Task: estimate the ML-evGW0 result for Na₂BaSiO₄ [No. 121].
Answer: predicted band gap 7.40 eV

Q: What does ML-HSE06 hybrid DFT give for Ca12Sn6Te5Se10S3 [C2/m]?
A: The predicted band gap is 1.22 eV.

Task: estimate the ML-HSE06 hybrid DFT result for NiBeI₄ [No. 23].
Answer: predicted band gap 2.49 eV

Q: What does ML-HSE06 hybrid DFT give for distrontium divanadate [No. 12]?
A: The predicted band gap is 4.94 eV.

Task: estimate the ML-HSE06 hybrid DFT result for Li₂TlBa₄InO₈ [No. 107].
Answer: predicted band gap 1.90 eV

Q: What does ML-HSE06 hybrid DFT give for Cs₈Zr₃Ti₁₂TaPO₃₅ [No. 1]?
A: The predicted band gap is 3.19 eV.

Task: estimate the ML-HSE06 hybrid DFT result for Ba₂GdNb₃P₂O₁₆ [No. 2].
Answer: predicted band gap 4.84 eV

Task: estimate the ML-HSE06 hybrid DFT result for AcU₃MnN₅ [No. 26].
Answer: predicted band gap 0.00 eV

Q: What does ML-GW (G₀W₀@r2SCAN) give for SrY₂Ag₂PtO₇ [No. 1]?
A: The predicted band gap is 3.17 eV.

Task: estimate the ML-HSE06 hybrid DFT result for ScTh₄O₄S₅ [No. 146].
Answer: predicted band gap 0.93 eV

Q: What does ML-HSE06 hybrid DFT give for K₆Ca₂AgCl₂F₁₀ [No. 146]?
A: The predicted band gap is 1.99 eV.

Q: What does ML-HSE06 hybrid DFT give for Hf14TiTcO32 [P1]?
A: The predicted band gap is 3.28 eV.

Task: estimate the ML-G0W0 with spin-orbit coupling result for CeCu₂NpO₂S₂ [No. 99].
Answer: predicted band gap 1.32 eV

Task: estimate the ML-DD-r2SCANH with spin-orbit coupling result for CeMo2O8 [P-3m1].
Answer: predicted band gap 4.70 eV

Task: estimate the ML-HSE06 hybrid DFT result for K₃Rb₃La₄Au₂S₈ [No. 5].
Answer: predicted band gap 2.48 eV

Task: estimate the ML-HSE06 hybrid DFT result for Li₂Er₂Al₂TeO₁₀ [No. 14] (remark: 4f levels left out).
Answer: predicted band gap 5.30 eV

Task: estimate the ML-HSEsol result for BaAgP [P63/mmc].
Answer: predicted band gap 0.75 eV

Task: estimate the ML-HSE06 hybrid DFT result for PbMgZnF₆ [No. 163].
Answer: predicted band gap 6.15 eV

Q: What does ML-HSE06 hybrid DFT give for Si₃CO₈ [No. 19]?
A: The predicted band gap is 7.60 eV.

Q: What does ML-HSE06 hybrid DFT give for C₄H₅O₃F₃ [No. 2]?
A: The predicted band gap is 7.09 eV.

Task: estimate the ML-GW (G₀W₀@r2SCAN) result for C₁₆H₁₁N₄O₃Re [No. 2].
Answer: predicted band gap 4.01 eV

Task: estimate the ML-HSE06 hybrid DFT result for GdAs3O6 [Pc].
Answer: predicted band gap 4.49 eV

Q: What does ML-HSE06 hybrid DFT give for FrHBrCl [No. 6]?
A: The predicted band gap is 5.54 eV.

Q: What does ML-DD-r2SCANH with spin-orbit coupling give for Ag₂WSe₄ [No. 165]?
A: The predicted band gap is 1.34 eV.